Machine-learning estimates, not calculations

Formula & Symmetry & System & Theory & Migration barrier [eV] \\
\hline
diamond-cubic carbon & - & vacancy-assisted diffusion of substitutional rhenium on carbon sites, charge state 0 & estimated DFT (r2SCAN) & 7.18 \\
anatase titanium dioxide & - & nickel hopping between interstitial positions, charge state +3 & estimated DFT (r2SCAN) & 0.82 \\
rutile tin dioxide & - & molybdenum hopping between interstitial positions, charge state +2 & estimated DFT (r2SCAN) & 1.12 \\
bulk 2H-tungsten diselenide & - & cadmium hopping between interstitial positions, charge state +2 & ML-estimated DFT (r2SCAN) & 0.96 \\
hcp ruthenium & - & vacancy-assisted diffusion of substitutional sulfur on ruthenium sites & estimated DFT (r2SCAN) & 1.75 \\
tetragonal zirconia & - & nickel hopping between interstitial positions, charge state +3 & ML-hybrid DFT (HSE06) & 2.45 \\
zinc-blende cadmium telluride & - & bromine hopping between interstitial positions, charge state +1 & ML-predicted DFT (r2SCAN) & 0.56 \\
α-quartz silica & - & iron hopping between interstitial positions, charge state 0 & ML-predicted DFT (r2SCAN) & 0.28 \\
zinc-blende ZnTe & - & arsenic hopping between interstitial positions, charge state +3 & estimated hybrid DFT (HSE06) & 1.08 \\
4H-silicon carbide & - & helium hopping between interstitial positions, charge state +2 & ML-predicted hybrid DFT (HSE06) & 2.22 \\
tetragonal strontium titanate & - & fluorine hopping between interstitial positions, charge state +1 & ML-predicted DFT (r2SCAN) & 1.76 \\
Ge & Fd-3m & W migration by the vacancy mechanism, diamond-cubic, on Ge's site, paired with a vacancy of Ge, charge 0 & ML-estimated DFT (r2SCAN) & 1.84 \\